Surrogate-model predictions

cubic HfRu(110)/olivine-type BeAl2O4(100)
functional: ML-r²SCAN+rVV10
remark: this method failed a lab check: work of separation
work of separation: 2.64 J/m²